Learned estimates of DFT results.

[ML-r2SCAN+rVV10] amorphous Si51Al38Sr11 oxynitride with 50% N (remark: a learned potential made the glass): density = 3.15 g/cm³
[ML-r²SCAN] Re in P6_3/mmc, #194, Ir at infinite dilution: heat of solution from its element = -0.68 eV
[ML-r2SCAN, averaged at 300 K, over all directions] RhAg16In8Al7Se16S16 in P1, #1: mean hole mass = 2.29 mₑ
[ML-HSE] MnGeO3 in I41/a: predicted band gap = 2.82 eV
[ML-r2SCAN+U] GeFe2O6 in P4_2/m, #84: formation energy = -1.44 eV/atom
[ML-r2SCAN+rVV10] Cs4BrClF2 in P2/m, #10, (100)-oriented surface: ionization potential = 5.55 eV
[ML-r2SCAN+rVV10 with HSE06 band edges] α-GaF3(10-14)/rhombohedral RbDyO2(0001) (remark: 4f levels left out): valence offset (film less substrate) = -6.27 eV
[ML-r2SCAN+rVV10] amorphous Al0.77Bi0.23O1.5 (remark: a learned potential made the glass): formation energy = -2.79 eV/atom
[ML-r2SCAN+rVV10] YMoO4 in P-1: static dielectric constant = 17.4
[ML-r²SCAN] SrPd2ZrS4 in I222: predicted band gap = 0.03 eV
[ML-r²SCAN] Hf2Sc3Si3Ge in P6/mmm, #191: plasma frequency = 2.85 eV
[ML-r²SCAN] GaTi4Ge2AsO16 in Pmma, #51: bulk modulus = 237 GPa
[ML-r2SCAN+rVV10] C28H28Cu2I2N6O2 in P-1, #2: predicted band gap = 1.38 eV
[ML-r²SCAN] PtBi in P6_3/mmc, #194, Bi–Pt exchange defect, charge: 0: energy to exchange two nearby atoms = 2.97 eV
[ML-r²SCAN] La2Pd3ZnSi4 in P-4m2, #115: shear modulus = 56 GPa
[ML-r2SCAN with HSE06 band edges] ordered Mg0.5Cd0.5SnP2 in I-4, #82, Mn on the Sn site (Mn_Sn) (remark: further charges may be stable): transition level above valence band (0/-1) = 0.68 eV